Calculated results with some random noise added

When indium replacing a gallium atom next to a scandium atom occupying a gallium site in hexagonal GaN is calculated with approximate HSE06, the binding energy when E_F lies at the conduction band's bottom is 0.15 eV.

When one Ga atom in place of a host Zr atom directly beside F at a site normally held by O in monoclinic ZrO2 [P21/c] is calculated with approximate HSE06, the binding energy (positive if they attract) (F_O(+1) + Ga_Zr(0) → F_O–Ga_Zr(+1)) is 0.43 eV.

When an extra F atom between lattice sites and the V_Ge defect side by side in germanium is calculated with approximate HSE06, the binding energy with pair and constituents neutral is 1.44 eV.

When the Mg-on-Si substitution in the first coordination shell of one Ga atom in place of a host Si atom in quartz (SiO2) [P3221] is calculated with approximate HSE06, the binding energy when E_F lies at mid-gap is -1.35 eV.

We ran approximate HSE06 on substitutional C on the N site as a nearest neighbour of Ge at a site normally held by Al in wurtzite AlN and found that its binding energy (positive if they attract) (C_N(-1) + Ge_Al(+1) → C_N–Ge_Al(0)) is 1.72 eV.

We ran approximate HSE06 on an extra Li atom between lattice sites and S occupying one O site on neighbouring sites in monoclinic Ga2O3 (remark: S_O–Li_i(+5) may not be converged; S_O(+4) may not be converged; the host may rearrange around S_O(+4)) and found that its binding energy (Fermi level at the host's own trapped hole's level) is -0.81 eV.